Machine-learning estimates, not calculations

Formula	Symmetry	Case	Method	Result
2H-MoS2	P63/mmc	Re on Mo's site next to interstitial Na	ML-HSE	binding energy (positive if bound) for (Re_Mo–Na_i)^•• formed from Re_Mo^• + Na_i^• -0.52 eV
diamond cubic Si	Fd-3m	Zn on Si's site next to interstitial Na	estimated HSE	binding energy (positive if bound) for neutral pair from neutral constituents 1.58 eV
boron nitride (BN)	F-43m, #216	C_N–Nb_B	estimated HSE	binding energy (positive if bound) for (C_N–Nb_B)′ formed from C_N′ + Nb_B^× 0.21 eV
quartz (silicon(IV) oxide)	P3221, #154	Ga_Si–Nb_Si	surrogate HSE	binding energy (positive if bound) for (Ga_Si–Nb_Si)′′ formed from Ga_Si′ + Nb_Si′ -0.74 eV
4H-SiC	P63mc	Cl on C's site next to O on C's site	estimated HSE	binding energy (positive if bound) for (Cl_C–O_C)^••••• formed from Cl_C^••• + O_C^•• -2.2 eV
tetragonal SrTiO3	I4/mcm	Si on Sr's site next to a vacancy of Sr	surrogate HSE	binding energy (positive if bound) for neutral pair from neutral constituents 5.17 eV
zinc blende indium monophosphide	-	Cu_In–Ta_In	ML-predicted HSE	binding energy (positive if bound) for neutral pair from neutral constituents 2.63 eV
zinc blende gallium monoarsenide	-	Y_Ga–Zn_Ga	ML-predicted HSE	binding energy (positive if bound) for (Y_Ga–Zn_Ga)′ formed from Y_Ga^× + Zn_Ga′ 0.03 eV
2H-WSe2	P63/mmc	Ti on W's site next to Ti on W's site	surrogate HSE	binding energy (positive if bound) for neutral pair from neutral constituents 0.11 eV
monoclinic gallium sesquioxide	-	Mo_Ga–N_O	surrogate HSE	binding energy (positive if bound) for (Mo_Ga–N_O)^•• formed from Mo_Ga^•• + N_O^× 1.14 eV
wurtzite gallium mononitride	P63mc, #186	Zr_Ga–F_i	ML-HSE	binding energy (positive if bound) for neutral pair from neutral constituents 3.56 eV
cubic cadmium(II) telluride	-	As_Te–Mg_Cd	ML-estimated HSE	binding energy (positive if bound) for neutral pair from neutral constituents 0.2 eV